Surrogate-model predictions for materials that may not exist (not calculations)

ML-r²SCAN+U run on Ti3TaS8 (P2/m) finished: shear modulus = 25.0 GPa